Machine-learning estimates, not calculations

Crystal  Theory  Remark  Result
Ba(110) on ScN(001) (rock salt structure)  ML-estimated r²SCAN+rVV10  this method failed its lab check  interfacial cleavage energy 0.66 J/m2
CuAu3 (111)/Ir (110) interface  ML-estimated r²SCAN+rVV10  -  work of separation (WoS) 3.5 J/m2
K2Se (110)/HoNiSb (110) interface  ML-estimated r²SCAN+rVV10  -  work of separation (WoS) 0.88 J/m2
CsAgO (110)/MoSe2 (0001) interface  ML-estimated r²SCAN+rVV10  -  work of separation (WoS) 0.33 J/m2
MoC (10-11)/Pt2Si (101) interface  ML-estimated r²SCAN+rVV10  -  work of separation (WoS) 3.02 J/m2
F-43m NbRuSb(110) on F-43m ZnS(110)  ML-estimated r²SCAN+rVV10  -  work of separation (WoS) 1.2 J/m2
Fm-3m InTe(110) on P63/mmc Mo2GaC(0001)  ML-estimated r²SCAN+rVV10  -  work of separation (WoS) 2.83 J/m2
ferroelectric orthorhombic ZrO2 (100)/HoN (100) interface  ML-estimated r²SCAN+rVV10  -  work of separation (WoS) 1.65 J/m2